Approximate values: calculated results with some random noise added.

If you need the activation barrier for 3D migration (upper bound) for Na migration by the interstitial mechanism in SnO2 (P42/mnm, rutile, charge +1), approximate DFT-r2SCAN gives 2.38 eV.
For aluminum hopping between interstitial positions in orthorhombic yttrium fluoride (Pnma, 1+ charge state), approximate DFT-r2SCAN gives the activation barrier for 3D migration (upper bound) as about 1.2 eV.
Note on germanium hopping between interstitial positions in θ-alumina (C2/m, 4+ charge state) (remark: In r2SCAN a form with the displaced host atom further from the guest, or the host further rearranged, lies up to 0.2 eV below the lowest compact form): activation barrier for 3D migration (upper bound) with approximate DFT-r2SCAN is about 2.39 eV.
Here the activation barrier for 3D migration (upper bound) for copper hopping between interstitial positions in orthorhombic yttrium fluoride (Pnma, 1+ charge state) is given by approximate DFT-r2SCAN as 0.8 eV.
Approximate DFT-r2SCAN predicts the activation barrier for 3D migration (upper bound) for bromine hopping between interstitial positions in 4H-silicon carbide (P63mc, 1- charge state) to be 2.10 eV.
We report the approximate DFT-r2SCAN upper bound on the migration barrier in the (1 0 0) plane for iron hopping between interstitial positions in θ-alumina (C2/m, 3+ charge state, unpaired electrons: 5) as about 1.30 eV.
For migration of the S_{O}–v_{O} pair in β-gallium oxide (C2/m, neutral charge state), we find the approximate DFT-r2SCAN upper bound on the migration barrier in the (0 0 1) plane to be about 3.96 eV.
